Estimated by a model fitted to DFT

bulk 2H-MoS2, nearest-neighbour configuration of one Lu atom in place of a host Mo atom and substitutional Ga on the Mo site by ML-estimated HSE06 (remark: shallow levels aren't counted) => ε(-1/-2) referenced to the valence band edge 0.68 eV
hexagonal La2O3 in P-3m1, Sr on the La sublattice in the first coordination shell of an interstitial C atom by ML-predicted HSE06 (remark: shallow levels aren't counted) => thermodynamic +1/-1 level above the valence band 3.16 eV
corundum (Al2O3), Fe on Al's site next to Sc on Al's site by ML-estimated HSE06 (remark: shallow levels aren't counted) => transition level above valence band (+2/+1) 0.48 eV
β-Si3N4, empty Si lattice site directly beside one As atom in place of a host N atom by surrogate HSE06 (remark: shallow levels aren't counted) => position of the -2/-3 level above the VBM 4.29 eV